Neural-network predictions for possibly hypothetical materials (not calculations):

When Ba2Mn8Pt3Se22 [C2/c] is calculated with ML-r2SCAN (remark: without LO-TO splitting), the highest optical phonon frequency at Γ is 267 cm⁻¹. We ran ML-r2SCAN on orthorhombic VCrBC [Cmcm, no. 63] and found that its E_f is -0.47 eV/atom. When Cu in dilute solid solution in omega-Hf is calculated with ML-r2SCAN, the solution energy E_sol (elemental solute reference) is 0.66 eV. When CaLaHI3F [I4mm] is calculated with ML-r2SCAN+rVV10, the compression modulus is 22.3 GPa. We ran ML-r2SCAN on monoclinic CaZr4Sc9Sn9Rh7 [C2/m, no. 12] and found that its ħω_p is 1.84 eV. When amorphous SiO2/HfO2 with an oxide layer of 50% Sm and 50% Ga is calculated with ML-r2SCAN (remark: a learned potential made the glass; this method failed a lab check; the HfO2 is largely crystalline), the shift in threshold voltage is -0.252 V. We ran ML-r2SCAN+rVV10 on a film of In(101) on IrO2(110) (rutile structure) (remark: this method failed a lab check) and found that its interfacial work of separation is 2.40 J m-2. We ran ML-r2SCAN on crystalline Rh on amorphous ZrO2 with 2 O/nm² between them (remark: a learned potential made the glass) and found that its work per unit area to separate the interface without relaxation is 1.77 J m-2.